Hf0.82Y0.09Ti0.09Ox glass was studied in ML-r²SCAN+rVV10 (remark: a learned potential made the glass), where its elastic modulus (E) equals 145 GPa.

Te0.73Sb0.16Se0.11 glass was studied in ML-r²SCAN+rVV10 (remark: a learned potential made the glass), where its elastic modulus (E) equals 20 GPa.

Within ML-r²SCAN+rVV10, Se0.54Sb0.21Te0.18Ga0.07 glass (remark: a learned potential made the glass) is found to have an elastic modulus (E) of 21 GPa.

glassy W0.71Cu0.29 was studied in ML-r2SCAN meta-GGA (remark: a learned potential made the glass; the modulus is about 15% above a fully relaxed glass's), where its elastic modulus (E) equals 188 GPa.

Within ML-r²SCAN+rVV10, Zn0.63Sn0.26Si0.11Ox glass (remark: a learned potential made the glass) is found to have an elastic modulus (E) of 103 GPa.

Within ML-r2SCAN meta-GGA, glassy Co0.73Zr0.15B0.08Fe0.04 (remark: a learned potential made the glass; the modulus is about 15% above a fully relaxed glass's) is found to have an elastic modulus (E) of 142 GPa.

Within ML-r²SCAN+rVV10, amorphous Si35Ge20Ga45 (remark: a learned potential made the glass) is found to have an elastic modulus (E) of 93 GPa.

Within ML-r2SCAN meta-GGA, glassy Zr0.65C0.19Al0.16 (remark: a learned potential made the glass; the modulus is about 15% above a fully relaxed glass's) is found to have an elastic modulus (E) of 110 GPa.

La0.64B0.16Si0.1W0.1Ox glass was studied in ML-r²SCAN+rVV10 (remark: a learned potential made the glass), where its elastic modulus (E) equals 71 GPa.

S0.43Si0.22Se0.19Te0.16 glass was studied in ML-r²SCAN+rVV10 (remark: a learned potential made the glass), where its elastic modulus (E) equals 13 GPa.

Ta0.66Hf0.34Ox glass was studied in ML-r²SCAN+rVV10 (remark: a learned potential made the glass), where its elastic modulus (E) equals 106 GPa.

boron lutetium silicon tantalum oxynitride glass (B0.46Lu0.24Si0.15Ta0.15O0.723N0.668) was studied in ML-r²SCAN+rVV10 (remark: a learned potential made the glass), where its elastic modulus (E) equals 104 GPa.

Within ML-r²SCAN+rVV10, Zn0.56Sn0.34Ga0.1Ox glass (remark: a learned potential made the glass) is found to have an elastic modulus (E) of 111 GPa.

Within ML-r²SCAN+rVV10, In0.55Sn0.39Si0.06Ox glass (remark: a learned potential made the glass) is found to have an elastic modulus (E) of 112 GPa.

Within ML-r²SCAN+rVV10, Sb0.55Se0.45 glass (remark: a learned potential made the glass) is found to have an elastic modulus (E) of 23 GPa.

Te0.65N0.21H0.07O0.07 glass (2.369 g/cm3) was studied in ML-r²SCAN+rVV10 (remark: a learned potential made the glass), where its elastic modulus (E) equals 35 GPa.

Within ML-r²SCAN+rVV10, Te0.45Se0.4Si0.11Ge0.04 glass (remark: a learned potential made the glass) is found to have an elastic modulus (E) of 16 GPa.

Within ML-r²SCAN+rVV10, BAlOx glass (B:Al = 57:43) (remark: a learned potential made the glass) is found to have an elastic modulus (E) of 73 GPa.

Ti0.38B0.22P0.22Cu0.18 glass was studied in ML-r2SCAN meta-GGA (remark: a learned potential made the glass; the modulus is about 15% above a fully relaxed glass's), where its elastic modulus (E) equals 160 GPa.

glassy Fe0.67B0.19Si0.14 was studied in ML-r2SCAN meta-GGA (remark: a learned potential made the glass; the modulus is about 15% above a fully relaxed glass's), where its elastic modulus (E) equals 181 GPa.

Within ML-r²SCAN+rVV10, GeSiHfOx glass (Ge:Si:Hf = 50:35:15) (remark: a learned potential made the glass) is found to have an elastic modulus (E) of 58 GPa.

Te0.59Si0.24Se0.17 glass was studied in ML-r²SCAN+rVV10 (remark: a learned potential made the glass), where its elastic modulus (E) equals 15 GPa.

Sb0.38Te0.38Se0.24 glass was studied in ML-r²SCAN+rVV10 (remark: a learned potential made the glass), where its elastic modulus (E) equals 20 GPa.

Zn0.68In0.22Hf0.07Sn0.03Ox glass was studied in ML-r²SCAN+rVV10 (remark: a learned potential made the glass), where its elastic modulus (E) equals 102 GPa.